Properties predicted by machine learning (not calculations):

We ran ML-r2SCAN+rVV10 on Fm-3m Na2O(111) on I41/amd GdVO4(110) (remark: this method failed a lab check) and found that its work of separation is 0.6 J/m². When Hf6IrCu (Pm-3) is calculated with ML-r2SCAN, the shear modulus is 37 GPa. When the PdTe$_2$/ML PtSe$_2$ contact is calculated with ML-r2SCAN+rVV10, the unrelaxed work of separation is 0.3 J/m². We ran ML-r2SCAN on the gallium–tungsten anti-site defect pair in W$_5$Ga$_3$ (#44) (charge: 0) and found that its energy to exchange two nearby atoms is 1.5 eV. We ran ML-r2SCAN+rVV10 on the (111) face of InAlSnO$_5$ (#10) and found that its surface energy is 1.4 J/m2. When Fm-3m SrS(100) on Pna21 MgSiN2(100) is calculated with ML-r2SCAN+rVV10 with HSE06 band edges, the valence offset (film less substrate) is 0.2 eV. When the interface of Ge$_{0.21875}$Si$_{0.78125}$ with Ge$_{0.9375}$Si$_{0.0625}$ on a (001) Si substrate is calculated with ML-HSE06+SOC (remark: this method failed a lab check), the electron barrier from the first layer into the second is 0.3 eV. When the (021) face of ZrIrCu (#63) is calculated with ML-r2SCAN, the work function is 3.5 eV. When amorphous Ca17Sb43Te27Se13 is calculated with ML-r2SCAN with HSE06's shift (remark: a learned potential made the glass; this method failed a lab check), the estimated Tauc gap is 0.9 eV. We ran ML-r2SCAN+rVV10 on amorphous Ti79Ta11Al10 oxide (remark: a learned potential made the glass) and found that its density is 4.4 g/cm³. We ran ML-r2SCAN+rVV10 on Tl$_2$S (#194) and found that its bulk modulus is 21 GPa. When melt-quenched amorphous Ta$_{0.89}$Zn$_{0.11}$O$_x$ is calculated with ML-r2SCAN+rVV10 (remark: a learned potential made the glass), the Young's modulus is 93 GPa. We ran ML-r2SCAN on LiAt·H$_2$O (#63) and found that its static dielectric constant is 10. We ran ML-r2SCAN on the (02$\bar{2}$1) face of NbTi$_2$Ir$_3$ (#164) and found that its work function is 4.1 eV. We ran ML-r2SCAN+rVV10 on the SrO(001)/Cd(0001) interface (remark: this method failed a lab check) and found that its work of separation is 0.7 J/m². When a Ge-for-Al substitution in Ba$_2$CaAl$_2$As$_4$ (#12) (at the allowed chemical potentials that minimize its formation energy) is calculated with ML-r2SCAN+rVV10 with HSE06 band edges (remark: further charges may be stable), the formation energy with Fermi level in mid gap is 0.7 eV. When B dissolved in Co (hcp) at 850 K is calculated with ML-r2SCAN, the free energy of segregation to grain boundaries is -1.3 eV. When MgYAl$_2$ (#123) is calculated with ML-r2SCAN, the plasma frequency is 5.1 eV. When Rh-doped Cu at 850 K is calculated with ML-r2SCAN, the free energy of segregation to grain boundaries is -0.1 eV. When R-3 ZnSnF6(01-12) on Pnma PdSi(111), fit 2 is calculated with ML-r2SCAN+rVV10 (remark: this method failed a lab check), the work of separation is 0.8 J/m². When O migration by the vacancy mechanism in Yb2V2O7 (Fd-3m) (path: the easiest) is calculated with ML-r2SCAN+U on a learned potential's paths, the migration barrier is 0.4 eV. We ran ML-HSE06 on a learned potential's paths on Sr vacancy diffusion in SrGeO$_2$ (#63) (ion charge: 2, path: the easiest) and found that its migration barrier is 1.2 eV. We ran ML-r2SCAN+rVV10 with HSE06 band edges on cubic K$_2$SnCl$_6$(111)/tetragonal CuInS$_2$(103) and found that its valence offset (film less substrate) is -2.7 eV. When the interface of β-Ga$_{1.75}$Al$_{0.25}$O$_3$ with β-In$_{0.5}$Al$_{0.5}$GaO$_3$ on a ($\bar{2}$01) β-Ga$_2$O$_3$ substrate is calculated with an ML model of a dielectric-dependent hybrid+SOC (remark: this method failed a lab check), the electron barrier from the first layer into the second is -0.1 eV.